ML-r²SCAN gives LaHoLuMg<sub>2</sub>In [#216] a bulk modulus of 47.8 GPa.
ML-r²SCAN gives MgNb<sub>4</sub>Ru<sub>5</sub> [#123] a plasma frequency of 3.64 eV.
ML-r²SCAN+rVV10 predicts that Hf<sub>0.88</sub>Ta<sub>0.09</sub>Al<sub>0.03</sub>O<sub>2.03</sub> glass (remark: a learned potential made the glass) has a formation energy of -3.66 eV/atom.
ML-r²SCAN with hybrid band edges predicts that the interface between amorphous V<sub>0.6</sub>Al<sub>0.4</sub>O<sub>2.1</sub> and SiGe<sub>3</sub> (remark: a learned potential made the glass; this method failed a lab check) has an electron barrier of 1.00 eV.